# Output of a DFT surrogate for known or invented materials (not calculations)

According to ML-DFT-r2SCAN, TiB2 on Si(111), with segregated As has an interfacial energy γ of 1.89 J/m².